Estimates for ideal, clean interfaces

According to ML-predicted r2SCAN+rVV10, cubic ZrRu(100)/PbFCl-type BaHCl(001) (remark: this method failed a lab check: work of separation) has an ideal work of separation (W_sep) of 0.95 J/m^2.
According to ML-predicted r2SCAN+rVV10, hexagonal Hf(10-11)/rhombohedral Bi3Se4(0001) has an ideal work of separation (W_sep) of 3.29 J/m^2.
At the ML-predicted r2SCAN+rVV10 level, hexagonal Zr5Al3C(0001)/hexagonal C(0001) shows an ideal work of separation (W_sep) of 1.14 J/m^2.
At the ML-predicted r2SCAN+rVV10 level, fcc Pd(111)/CsCl-type TbZn(100) shows an ideal work of separation (W_sep) of 4.38 J/m^2.
At the ML-predicted r2SCAN+rVV10 level, Pm-3m CsPbF3(100) on R-3c IrF3(10-14) shows an ideal work of separation (W_sep) of 1.3 J/m^2.
According to ML-predicted r2SCAN+rVV10, Fm-3m PtIn2(111) on Pm-3m NdCd(100) has an ideal work of separation (W_sep) of 2.49 J/m^2.
According to ML-predicted r2SCAN+rVV10, fcc Ag(100)/half-Heusler TaRuSb(110) (remark: this method failed a lab check: work of separation) has an ideal work of separation (W_sep) of 2.3 J/m^2.
At the ML-predicted r2SCAN+rVV10 level, Im-3m Ta(110) on P42/mnm IrO2(110) shows an ideal work of separation (W_sep) of 5.13 J/m^2.
At the ML-predicted r2SCAN+rVV10 level, Pm-3m HoHg(100) on Pnma Rb2ZnCl4(001) (remark: this method failed a lab check: work of separation) shows an ideal work of separation (W_sep) of 0.68 J/m^2.
At the ML-predicted r2SCAN+rVV10 level, cubic BaSnO3(100)/spinel ZnCr2O4(100) shows an ideal work of separation (W_sep) of 2.04 J/m^2.
According to ML-predicted r2SCAN+rVV10, tetragonal HfSiS(001)/tetragonal AgGaSe2(101) (remark: this method failed a lab check: work of separation) has an ideal work of separation (W_sep) of 0.33 J/m^2.
At the ML-predicted r2SCAN+rVV10 level, P4/mbm Nb3Si2(100) on Pm-3m MgAg(110) shows an ideal work of separation (W_sep) of 2.31 J/m^2.
At the ML-predicted r2SCAN+rVV10 level, fcc Cu(111)/cubic Nb3Ge(111) shows an ideal work of separation (W_sep) of 3.43 J/m^2.
According to ML-predicted r2SCAN+rVV10, tetragonal FePt(100)/monoclinic Hf2Te(001) has an ideal work of separation (W_sep) of 2.6 J/m^2.
At the ML-predicted r2SCAN+rVV10 level, orthorhombic ZrGe2(010)/orthorhombic Ir2Si(001) shows an ideal work of separation (W_sep) of 3.52 J/m^2.
According to ML-predicted r2SCAN+rVV10, tetragonal Mo5Ge3(101)/bcc Li(110) has an ideal work of separation (W_sep) of 2.17 J/m^2.